Machine-learning estimates, not calculations

formula; theory; remark; result
Pm-3m HoTl(100) on Fm-3m PtIn2(110); ML-r²SCAN+rVV10; -; work of interfacial separation 2.6 J/m^2
film of Th (100) [Fm-3m] on Nb₂O₅ (001) [C2/c]; ML-r²SCAN+rVV10; this method failed a lab check: work of separation; work of interfacial separation 2.6 J/m^2
Rh (111)/V-terminated V₃Si (001) (A15 structure) stack; ML-r²SCAN+rVV10; this method has passed no lab check, and failed one on pairs that react; work of separation (WoS) 5 J/m^2
Fm-3m YH2(111) on Pm-3n V3Si(111); ML-r²SCAN+rVV10; -; work of interfacial separation 2.8 J/m^2